Estimated by a model fitted to DFT

At the ML-estimated r2SCAN+rVV10 level, Nb(110) bonded to CeO2(111) (remark: this method failed a lab check: a work of adhesion's change between two substrates) shows a work of separation of 3 J/m2.

According to ML-estimated r2SCAN+rVV10, MgCl2(0001) with a hexagonal ZnS(10-10) [4H polytype] overlayer has a work of separation of 0.2 J/m2.